Surrogate-model predictions

Task: estimate the surrogate r²SCAN+rVV10 result for a film of cubic K$_2$O(110) on orthorhombic OsSb$_2$(110).
Answer: work of separation 1.2 J m⁻²

Q: What does surrogate r²SCAN+rVV10 give for Pm-3m LaMg(100) on Cmcm Sr3Sn2O7(100) (remark: this method failed a lab check: work of separation)?
A: The work of separation is 1.7 J m⁻².

Task: estimate the surrogate r²SCAN+rVV10 result for a film of cubic NbO(110) on trigonal Zr$_5$Te$_6$(10$\bar{1}$1).
Answer: work of separation 1.7 J m⁻²

Q: What does surrogate r²SCAN+rVV10 give for Im-3m Li(110) on Cmce Ba2PdF6(100) (remark: this method failed a lab check: work of separation)?
A: The work of separation is 1.5 J m⁻².

Task: estimate the surrogate r²SCAN+rVV10 result for R-3 MgPSe3(0001) on R-3m Ba3P2O8(0001).
Answer: work of separation 0.3 J m⁻²

Q: What does surrogate r²SCAN+rVV10 give for a film of rhombohedral PdCoO$_2$(01$\bar{1}$2) on cubic CaSe(100) (remark: this method failed a lab check: work of separation)?
A: The work of separation is 0.9 J m⁻².

Task: estimate the surrogate r²SCAN+rVV10 result for Im-3m Nb(100) on P6/mmm ScB2(0001).
Answer: work of separation 7.1 J m⁻²

Task: estimate the surrogate r²SCAN+rVV10 result for a film of cubic PrH$_2$(111) on hexagonal Hf$_3$Al$_3$C$_5$(0001).
Answer: work of separation 1.8 J m⁻²

Q: What does surrogate r²SCAN+rVV10 give for a film of cubic Co$_2$MnSi(111) on orthorhombic NiGe(101)?
A: The work of separation is 4 J m⁻².

Q: What does surrogate r²SCAN+rVV10 give for Pm-3m SrMg(110) on Fm-3m PaAs(100)?
A: The work of separation is 1.2 J m⁻².

Task: estimate the surrogate r²SCAN+rVV10 result for a film of hexagonal Ta$_3$AlC$_2$(0001) on tetragonal Hf$_2$Ge(101).
Answer: work of separation 4.2 J m⁻²

Task: estimate the surrogate r²SCAN+rVV10 result for a film of cubic ScAl$_3$(100) on tetragonal MoSi$_2$(001).
Answer: work of separation 2.6 J m⁻²

Task: estimate the surrogate r²SCAN+rVV10 result for a film of hexagonal Ti$_5$Si$_3$(0001) on cubic Cs$_2$TeBr$_6$(111) (remark: this method failed a lab check: work of separation).
Answer: work of separation 1.5 J m⁻²

Task: estimate the surrogate r²SCAN+rVV10 result for a film of orthorhombic Ag$_2$BaSnS$_4$(010) on orthorhombic AgCuS(010).
Answer: work of separation 0.7 J m⁻²

Q: What does surrogate r²SCAN+rVV10 give for P21/c LaVO4(001) on P-6m2 GaSe(0001)?
A: The work of separation is 0.3 J m⁻².

Q: What does surrogate r²SCAN+rVV10 give for Pmc21 AlInN2(100) [wurtzite (11-20)] on R-3m LiCoO2(10-14)?
A: The work of separation is 2.2 J m⁻².

Task: estimate the surrogate r²SCAN+rVV10 result for Ccce AuSn4(001) on P63/mmc ScAl3C3(0001) (remark: this method failed a lab check: work of separation).
Answer: work of separation 1.9 J m⁻²

Q: What does surrogate r²SCAN+rVV10 give for a film of tetragonal V$_3$S(110) on cubic SiGe(110) (remark: this method failed a lab check: work of separation)?
A: The work of separation is 2.4 J m⁻².

Q: What does surrogate r²SCAN+rVV10 give for I4/mcm Ta2B(101) on P-6m2 ZrTe(10-10)?
A: The work of separation is 2 J m⁻².

Q: What does surrogate r²SCAN+rVV10 give for Im-3m Fe(110) on Pnma SrCaSi(100) (remark: this method failed a lab check: work of separation)?
A: The work of separation is 1.2 J m⁻².

Q: What does surrogate r²SCAN+rVV10 give for a film of cubic Ir(111) on cubic HoHg(111)?
A: The work of separation is 3.9 J m⁻².

Q: What does surrogate r²SCAN+rVV10 give for a film of tetragonal Ba$_2$ZrO$_4$(001) on tetragonal AlInP$_2$(100) [zincblende (110)]?
A: The work of separation is 0.8 J m⁻².

Task: estimate the surrogate r²SCAN+rVV10 result for MoN(10$\bar{1}$1) (δ-MoN type) covered by Be(0001) (remark: this method has passed no lab check, and failed one on pairs that react).
Answer: work of separation 3.4 J m⁻²

Q: What does surrogate r²SCAN+rVV10 give for a film of cubic MgPd(110) on orthorhombic KO(010) (remark: this method failed a lab check: work of separation)?
A: The work of separation is 0.6 J m⁻².

Task: estimate the surrogate r²SCAN+rVV10 result for a film of cubic Ir(111) on orthorhombic BaZnF$_4$(110) (remark: this method failed a lab check: work of separation).
Answer: work of separation 0.6 J m⁻²

Q: What does surrogate r²SCAN+rVV10 give for Fm-3m Cu(111) on Pm-3m Sr3SnO(100)?
A: The work of separation is 1.8 J m⁻².

Task: estimate the surrogate r²SCAN+rVV10 result for a film of cubic LaMg(110) on tetragonal Fe$_2$B(101).
Answer: work of separation 2.8 J m⁻²

Q: What does surrogate r²SCAN+rVV10 give for P4/nmm AgLaOS(001) on R-3m RbYS2(0001)?
A: The work of separation is 0.9 J m⁻².

Q: What does surrogate r²SCAN+rVV10 give for a film of tetragonal KrF$_2$(112) on orthorhombic Sr$_2$SnS$_4$(010)?
A: The work of separation is 1.4 J m⁻².

Task: estimate the surrogate r²SCAN+rVV10 result for a film of cubic Mg$_2$GeO$_4$(110) on orthorhombic ScAlN$_2$(010) [wurtzite (10-10)].
Answer: work of separation 2.1 J m⁻²

Q: What does surrogate r²SCAN+rVV10 give for a film of trigonal AlAsO$_4$(10$\bar{1}$2) on cubic BeS(100)?
A: The work of separation is 2 J m⁻².

Task: estimate the surrogate r²SCAN+rVV10 result for a film of cubic PtSn$_2$(110) on trigonal Ta$_2$C(0001).
Answer: work of separation 3.1 J m⁻²